Estimates from a network trained on simulations (not first-principles results)

With ML-r2SCAN+rVV10 with HSE06 band edges, we obtain for V$_{\mathrm{W}}$ in ordered W$_{0.875}$Mo$_{0.125}$S$_{2}$ [P-6m2] (in the growth that favours it most) (remark: further charges may be stable) an energy of formation for net charge +1 with the electron chemical potential at the VBM of 4.32 eV.
Calculations on RbCoSbP$_{2}$O$_{8}$ [P-1] with ML-r²SCAN yield a bulk modulus under hydrostatic loading of 33 GPa.
Calculations on Hf$_{2}$Mg$_{2}$Zr$_{3}$W [Cccm] with ML-r²SCAN yield an elastic constant C$_{33}$ of 126 GPa.
Calculations on C$_{10}$H$_{6}$Cd$_{2}$Cl$_{4}$CuN$_{4}$O$_{4}$ [C2/c] with ML-r2SCAN+rVV10 shifted to the HSE06 gap yield a threshold energy for direct absorption of 1 per micrometer of 3.62 eV.